compound  symmetry  system  functional  remark  result
tetragonal Mn$_2$Se$_4$Zn  P4bm  -  ML-HSE  -  predicted band gap 0.0 eV
triclinic AlAs$_2$Rb$_3$  P$\bar{1}$  Ti dopant on an Al site  ML-r²SCAN+rVV10 with HSE06 band edges  further charges may be stable  transition level above valence band (+1/0) 0.8 eV
tetragonal Cr$_2$O$_4$Ta  I4/mmm  -  ML-r²SCAN  -  phonon-limited resistivity at 300 K 55 μΩ cm
monoclinic Cs$_3$Fr$_3$O$_{12}$Sr$_4$Ta$_2$  Cm  -  ML-r²SCAN+rVV10  -  bulk modulus 57 GPa